Estimated by a model fitted to DFT

Fm$\bar{3}$m PrH$_{2}$(110) on a Pnma MoO$_{3}$(100) substrate; surrogate r²SCAN+rVV10 (remark: this method failed a lab check: work of separation); work of interfacial separation: 2.32 J/m²
Cmcm CaTi$_{2}$O$_{4}$(001) on a Pm$\bar{3}$n Nb$_{3}$Pt(110) substrate; surrogate r²SCAN+rVV10; work of interfacial separation: 2.78 J/m²
P-6m2 MoP(10-10) on Fm-3m Pt(100); surrogate r²SCAN+rVV10; work of interfacial separation: 4.27 J/m²
I4/mmm TiAl$_{3}$(001) on a R$\bar{3}$m KBiS$_{2}$(11$\bar{2}$0) substrate; surrogate r²SCAN+rVV10 (remark: this method failed a lab check: work of separation); work of interfacial separation: 1.57 J/m²
I4/m Hf5Te4(110) on Cc Cu2GeS3(010); surrogate r²SCAN+rVV10 (remark: this method failed a lab check: work of separation); work of interfacial separation: 1.04 J/m²
I4/mcm Mo$_{2}$B(101) on a Pm$\bar{3}$m TbHg(100) substrate; surrogate r²SCAN+rVV10; work of interfacial separation: 3.71 J/m²
Im$\bar{3}$m W(110) on a R$\bar{3}$m NaInSe$_{2}$(10$\bar{1}$4) substrate; surrogate r²SCAN+rVV10 (remark: this method failed a lab check: work of separation); work of interfacial separation: 1.88 J/m²
P4/mcc NbTe$_{4}$(100) on a P2$_{1}$/c MoO$_{2}$(010) substrate; surrogate r²SCAN+rVV10; work of interfacial separation: 0.41 J/m²
Fd$\bar{3}$m ZnAl$_{2}$O$_{4}$(110) on a Pna2$_{1}$ BiInO$_{3}$(100) substrate; surrogate r²SCAN+rVV10; work of interfacial separation: 2.79 J/m²
Pbam Ca$_{2}$SnO$_{4}$(010) on a Pm$\bar{3}$m BaSnO$_{3}$(110) substrate; surrogate r²SCAN+rVV10; work of interfacial separation: 1.87 J/m²
P6$_{3}$/mmc Cr$_{2}$AlC(0001) on a Fm$\bar{3}$m Ac(100) substrate; surrogate r²SCAN+rVV10; work of interfacial separation: 2.75 J/m²
F-43m BAs(111)A on P-3m1 BaMg2P2(0001); surrogate r²SCAN+rVV10; work of interfacial separation: 1.11 J/m²
Pm$\bar{3}$m YbIn(111) on a R$\bar{3}$m Cs$_{2}$O(0001) substrate; surrogate r²SCAN+rVV10 (remark: this method failed a lab check: work of separation); work of interfacial separation: 0.49 J/m²
I4/mcm Zr$_{2}$Si(101) on a P6$_{3}$mc GaN(11$\bar{2}$0) substrate; surrogate r²SCAN+rVV10 (remark: this method failed a lab check: work of separation); work of interfacial separation: 2.49 J/m²
P6/mmm LaZn$_{5}$(10$\bar{1}$0) on a P$\bar{3}$m1 SrZn$_{2}$P$_{2}$(0001) substrate; surrogate r²SCAN+rVV10 (remark: this method failed a lab check: work of separation); work of interfacial separation: 1.65 J/m²
Fm-3m Ir(100) on Pnma SrTa2O6(100); surrogate r²SCAN+rVV10 (remark: this method failed a lab check: work of separation); work of interfacial separation: 1.21 J/m²